Properties predicted by machine learning (not simulated directly):

| compound | symmetry | system | functional | remark | result |
|---|---|---|---|---|---|
| 2L-CrAsS$_4$ | - | - | ML-r2SCAN+rVV10 | this method failed a lab check | work of adhesion (W$_{ad}$) 0.263 J/m^2 |
| Hf$_3$B$_4$ | R$\bar{3}$m | - | ML-r2SCAN+rVV10 | - | formation enthalpy -0.93 eV/atom |
| indium | I4/mmm | Si at infinite dilution | ML-DFT (r2SCAN) | - | solution enthalpy referenced to the pure solute element 1.24 eV |
| amorphous 73.4TiO$_2$-20.3Ga$_2$O$_3$-6.3La$_2$O$_3$ (mol%) | - | - | ML-r2SCAN+rVV10 | a learned potential made the glass | material density 4.58 g/cm³ |
| AlSnO2 | P4mm | (111) surface | ML-DFT (r2SCAN) | - | workfunction 4.24 eV |
| AlRhS3 | R3 | (0001) surface | ML-DFT (r2SCAN) | - | surface energy σ 0.63 J/m^2 |
| amorphous Si22Ga6Se72 | - | - | an ML model of a learned potential | - | mass density ρ$_m$ 3.44 g/cm³ |
| LaPd$_3$/InP(110) Schottky contact | - | - | ML-DFT (r2SCAN) | - | interfacial energy -0.10 J/m^2 |